Q: What does ML-DFT (r2SCAN) give for a-Si–Sr–O (25.4 at.% Si, 11.9 at.% Sr and 62.7 at.% O) (remark: a learned potential made the glass)?
A: The predicted band gap (tail states included) is 4.30 eV.

Q: What does ML-r2SCAN+D3 give for amorphous As19Ca38Se43 (remark: a learned potential made the glass)?
A: The predicted electronic band gap ignoring tail states is 2.15 eV.

Task: estimate the ML-hybrid DFT (HSE06) result for a-Mg–Si–O–N (27.6 at.% Mg, 18.4 at.% Si, 33.5 at.% O and 20.5 at.% N) (remark: a learned potential made the glass).
Answer: predicted band gap (tail states included) 3.84 eV

Q: What does ML-DFT (r2SCAN) give for a-Al–Mg–La–Si–O (21.41 at.% Al, 14.99 at.% Mg, 5.57 at.% La, 0.86 at.% Si and 57.17 at.% O) (remark: a learned potential made the glass)?
A: The predicted band gap (tail states included) is 3.90 eV.

Q: What does ML-r2SCAN+D3 give for a-AsS (atomic ratio As:S = 52:48) (remark: a learned potential made the glass)?
A: The predicted electronic band gap ignoring tail states is 1.87 eV.

Task: estimate the ML-hybrid DFT (HSE06) result for a-SiSbTeS (atomic ratio Si:Sb:Te:S = 14:20:11:55) (remark: a learned potential made the glass).
Answer: predicted electronic band gap ignoring tail states 2.37 eV

Q: What does ML-DFT (r2SCAN) give for a-Si–Mg–O (29.3 at.% Si, 6 at.% Mg and 64.7 at.% O) (remark: a learned potential made the glass)?
A: The predicted band gap (tail states included) is 4.62 eV.

Task: estimate the ML-r2SCAN+D3 result for amorphous Ge23Se6S71 (remark: a learned potential made the glass).
Answer: predicted electronic band gap ignoring tail states 2.40 eV

Task: estimate the ML-hybrid DFT (HSE06) result for a-GeS (atomic ratio Ge:S = 14:86) (remark: a learned potential made the glass).
Answer: predicted electronic band gap ignoring tail states 3.23 eV

Task: estimate the ML-hybrid DFT (HSE06) result for a-GeSbSe (atomic ratio Ge:Sb:Se = 17:8:75) (remark: a learned potential made the glass).
Answer: predicted electronic band gap ignoring tail states 2.17 eV

Task: estimate the ML-r2SCAN+D3 result for a-GaGeSiSeS (atomic ratio Ga:Ge:Si:Se:S = 5:30:14:11:40) (remark: a learned potential made the glass).
Answer: predicted electronic band gap ignoring tail states 1.76 eV

Task: estimate the ML-hybrid DFT (HSE06) result for a-Si–Al–Ta–Y–O (12 at.% Si, 12 at.% Al, 8.5 at.% Ta, 1.7 at.% Y and 65.8 at.% O) (remark: a learned potential made the glass).
Answer: predicted band gap (tail states included) 5.05 eV

Task: estimate the ML-hybrid DFT (HSE06) result for amorphous As16Si11Te12Se61 (remark: a learned potential made the glass).
Answer: predicted electronic band gap ignoring tail states 2.17 eV

Task: estimate the ML-hybrid DFT (HSE06) result for a-Si–Mg–O–N (33.1 at.% Si, 4.1 at.% Mg, 47.7 at.% O and 15.1 at.% N) (remark: a learned potential made the glass).
Answer: predicted band gap (tail states included) 4.74 eV

Q: What does ML-r2SCAN+D3 give for a-GeTeSe (atomic ratio Ge:Te:Se = 41:42:17) (remark: a learned potential made the glass)?
A: The predicted electronic band gap ignoring tail states is 1.03 eV.

Task: estimate the ML-hybrid DFT (HSE06) result for amorphous Si19S8Se73 (remark: a learned potential made the glass).
Answer: predicted electronic band gap ignoring tail states 2.62 eV

Q: What does ML-DFT (r2SCAN) give for a-Sc–Si–O–N (24.4 at.% Sc, 16.9 at.% Si, 35.2 at.% O and 23.5 at.% N) (remark: a learned potential made the glass)?
A: The predicted band gap (tail states included) is 3.02 eV.

Q: What does ML-hybrid DFT (HSE06) give for a-Y–Al–Si–O (14.8 at.% Y, 13.3 at.% Al, 9.9 at.% Si and 62 at.% O) (remark: a learned potential made the glass)?
A: The predicted band gap (tail states included) is 5.51 eV.

Task: estimate the ML-hybrid DFT (HSE06) result for a-GeSiSbS (atomic ratio Ge:Si:Sb:S = 4:16:28:52) (remark: a learned potential made the glass).
Answer: predicted electronic band gap ignoring tail states 2.25 eV

Q: What does ML-DFT (r2SCAN) give for amorphous Si59Al32Ti9 oxynitride with 28% N (remark: a learned potential made the glass)?
A: The predicted band gap (tail states included) is 2.20 eV.

Task: estimate the ML-hybrid DFT (HSE06) result for a-GaGeSiSb (atomic ratio Ga:Ge:Si:Sb = 44:26:14:16) (remark: a learned potential made the glass).
Answer: predicted electronic band gap ignoring tail states 1.65 eV

Q: What does ML-DFT (r2SCAN) give for a-Si–Ta–Al–O–N (20.2 at.% Si, 10.5 at.% Ta, 4.2 at.% Al, 49.5 at.% O and 15.6 at.% N) (remark: a learned potential made the glass)?
A: The predicted band gap (tail states included) is 2.64 eV.

Task: estimate the ML-hybrid DFT (HSE06) result for a-Si–Y–Mg–Ti–O–N (18.6 at.% Si, 11.8 at.% Y, 6.5 at.% Mg, 3.6 at.% Ti, 41 at.% O and 18.4 at.% N) (remark: a learned potential made the glass).
Answer: predicted band gap (tail states included) 3.57 eV

Task: estimate the ML-hybrid DFT (HSE06) result for a-Al–Si–Sr–O (27.9 at.% Al, 7.5 at.% Si, 3.9 at.% Sr and 60.7 at.% O) (remark: a learned potential made the glass).
Answer: predicted band gap (tail states included) 5.30 eV

Q: What does ML-DFT (r2SCAN) give for a-Ta–Sc–Si–Al–O (10.9 at.% Ta, 11.3 at.% Sc, 7.5 at.% Si, 4.4 at.% Al and 65.9 at.% O) (remark: a learned potential made the glass)?
A: The predicted band gap (tail states included) is 3.95 eV.

Q: What does ML-r2SCAN+D3 give for a-ScAsSbTeS (atomic ratio Sc:As:Sb:Te:S = 8:44:20:6:22) (remark: a learned potential made the glass)?
A: The predicted electronic band gap ignoring tail states is 1.36 eV.

Q: What does ML-hybrid DFT (HSE06) give for a-Al–Sr–O–N (36.7 at.% Al, 9.2 at.% Sr, 34.1 at.% O and 20 at.% N) (remark: a learned potential made the glass)?
A: The predicted band gap (tail states included) is 3.57 eV.

Task: estimate the ML-DFT (r2SCAN) result for amorphous Si86Y10Al4 oxide (remark: a learned potential made the glass).
Answer: predicted band gap (tail states included) 4.96 eV

Task: estimate the ML-hybrid DFT (HSE06) result for a-Si–Mg–O (25.1 at.% Si, 12.4 at.% Mg and 62.5 at.% O) (remark: a learned potential made the glass).
Answer: predicted band gap (tail states included) 5.51 eV

Task: estimate the ML-r2SCAN+D3 result for a-GeSbSeS (atomic ratio Ge:Sb:Se:S = 16:18:58:8) (remark: a learned potential made the glass).
Answer: predicted electronic band gap ignoring tail states 1.75 eV

Task: estimate the ML-r2SCAN+D3 result for amorphous As25Sb5Se32Te38 (remark: a learned potential made the glass).
Answer: predicted electronic band gap ignoring tail states 1.17 eV

Task: estimate the ML-hybrid DFT (HSE06) result for a-GaSiAsTeSe (atomic ratio Ga:Si:As:Te:Se = 16:17:21:41:5) (remark: a learned potential made the glass).
Answer: predicted electronic band gap ignoring tail states 1.69 eV